Surrogate-model predictions

crystal	method	remark	result
ε-Cu15Si4(110) on a hexagonal WC(10-11) substrate	estimated r²SCAN+rVV10	-	separation work 3.85 J/m²
fcc Al(110) on a cubic CoAl2O4(100) substrate	estimated r²SCAN+rVV10	this method failed a lab check: work of separation	separation work 2.15 J/m²
RuAl(110) on an OsO2(101) (rutile structure) substrate	estimated r²SCAN+rVV10	this method has passed no lab check, and failed one on pairs that react	ideal work of separation (W_sep) 3.21 J/m²
columbite CaNb2O6(010) on a monoclinic YTaO4(001) substrate	estimated r²SCAN+rVV10	-	separation work 2.29 J/m²
α-GaGeTe(0001) on a rhombohedral Al2O3(0001) substrate	estimated r²SCAN+rVV10	-	separation work 0.38 J/m²
tetragonal Ti5Se4(110) on a hexagonal C(0001) substrate	estimated r²SCAN+rVV10	-	separation work 0.35 J/m²
trigonal BaSb2O6(11-20) on a tetragonal Ca4As2O(001) substrate	estimated r²SCAN+rVV10	-	separation work 1.29 J/m²
rhombohedral Ni3Se2(10-11) on a cubic SrTe(100) substrate	estimated r²SCAN+rVV10	this method failed a lab check: work of separation	separation work 0.49 J/m²
body-centered tetragonal In(110) on an AlB2-type ThNi2(10-10) substrate	estimated r²SCAN+rVV10	-	separation work 3.19 J/m²
orthorhombic ZrGeTe4(010) on a tetragonal CuInS2(110) substrate	estimated r²SCAN+rVV10	-	separation work 0.35 J/m²
Ir(001) on NiGe(210) (MnP structure)	estimated r²SCAN+rVV10	this method has passed no lab check, and failed one on pairs that react	ideal work of separation (W_sep) 3.97 J/m²
hexagonal Nb5N6(10-10) on an orthorhombic Sr2Sn(100) substrate	estimated r²SCAN+rVV10	this method failed a lab check: work of separation	separation work 2.42 J/m²